a-SiO2/(W,Zr)O_x/a-HfO2 (W:Zr = 50:50 in the interlayer) by ML-DFT (r2SCAN) (remark: a learned potential made the glass; this method failed a lab check; the HfO2 is largely crystalline) -> ΔVt -0.150 V
a-SiO2/(Y,Al)O_x/a-HfO2 (Y:Al = 75:25 in the interlayer) by ML-DFT (r2SCAN) (remark: a learned potential made the glass; this method failed a lab check; the HfO2 is largely crystalline) -> ΔVt -0.288 V
a-SiO2/(Bi,La)O_x/a-HfO2 (Bi:La = 50:50 in the interlayer) by ML-DFT (r2SCAN) (remark: a learned potential made the glass; this method failed a lab check; the HfO2 is largely crystalline) -> ΔVt -0.713 V
amorphous SiO2/HfO2 with an oxide layer of 50% Mg and 50% Y, at 3.6×10¹⁴ cations/cm² by ML-DFT (r2SCAN) (remark: a learned potential made the glass; this method failed a lab check; the HfO2 is largely crystalline) -> ΔVt -0.371 V
a-SiO2/(Ti,U)O_x/a-HfO2 (Ti:U = 50:50 in the interlayer) by ML-DFT (r2SCAN) (remark: a learned potential made the glass; this method failed a lab check; the HfO2 is largely crystalline) -> ΔVt -0.208 V
amorphous SiO2/HfO2 with an oxide layer of 75% Bi and 25% Al by ML-DFT (r2SCAN) (remark: a learned potential made the glass; this method failed a lab check; the HfO2 is largely crystalline) -> ΔVt -0.580 V
a-SiO2/(P,La)O_x/a-HfO2 (P:La = 75:25 in the interlayer) by ML-DFT (r2SCAN) (remark: a learned potential made the glass; this method failed a lab check; the HfO2 is largely crystalline) -> ΔVt -0.541 V
amorphous SiO2/HfO2 gate stack with BO_x dipole layer by ML-DFT (r2SCAN) (remark: a learned potential made the glass; this method failed a lab check; the HfO2 is largely crystalline) -> ΔVt -0.140 V
amorphous SiO2/HfO2 with an oxide layer of 75% Nd and 25% La by ML-DFT (r2SCAN) (remark: a learned potential made the glass; this method failed a lab check; the HfO2 is largely crystalline) -> ΔVt -0.597 V
SiO2/HfO2 (amorphous, oxide dipole layer with Ti/Y = 50/50, Ti + Y dose: 3.6×10¹⁴ atoms/cm²) by ML-DFT (r2SCAN) (remark: a learned potential made the glass; this method failed a lab check; the HfO2 is largely crystalline) -> ΔVt -0.182 V
a-SiO2/(Nb,La)O_x/a-HfO2 (Nb:La = 75:25 in the interlayer) by ML-DFT (r2SCAN) (remark: a learned potential made the glass; this method failed a lab check; the HfO2 is largely crystalline) -> ΔVt -0.280 V
amorphous SiO2/HfO2 with an oxide layer of 75% Yb and 25% Ti by ML-DFT (r2SCAN) (remark: a learned potential made the glass; this method failed a lab check; the HfO2 is largely crystalline) -> ΔVt -0.153 V
a-SiO2/(Be,Pm)O_x/a-HfO2 (Be:Pm = 50:50 in the interlayer) by ML-DFT (r2SCAN) (remark: a learned potential made the glass; this method failed a lab check; the HfO2 is largely crystalline) -> ΔVt -0.291 V
a-SiO2/(U,Sm)O_x/a-HfO2 (U:Sm = 75:25 in the interlayer) by ML-DFT (r2SCAN) (remark: a learned potential made the glass; this method failed a lab check; the HfO2 is largely crystalline) -> ΔVt -0.217 V
amorphous SiO2/HfO2 with an oxide layer of 75% W and 25% Be by ML-DFT (r2SCAN) (remark: a learned potential made the glass; this method failed a lab check; the HfO2 is largely crystalline) -> ΔVt -0.082 V
SiO2/HfO2 (amorphous, oxide dipole layer with Mg/Rb = 50/50, Mg + Rb dose: 3.6×10¹⁴ atoms/cm²) by ML-DFT (r2SCAN) (remark: a learned potential made the glass; this method failed a lab check; the HfO2 is largely crystalline) -> ΔVt -1.282 V